Surrogate-model predictions

When a film of BaZnO$_{2}$ (10$\bar{1}$0) on TiO$_{2}$ (110) [P4$_{2}$/mnm] is calculated with ML-predicted r2SCAN+rVV10, the W$_{sep}$ is 2 J/m².

We ran ML-predicted r2SCAN+rVV10 on a film of Mo$_{3}$Ga (111) on Pt$_{2}$Ge$_{3}$ (100) and found that its W$_{sep}$ is 4.2 J/m².

When Im-3m Nb(110) on P-3m1 SiTe2(10-10) is calculated with ML-predicted r2SCAN+rVV10, the W$_{sep}$ is 2.9 J/m².

We ran ML-predicted r2SCAN+rVV10 on Fm-3m Ca(100) on Pnma CoB(110) and found that its W$_{sep}$ is 3.1 J/m².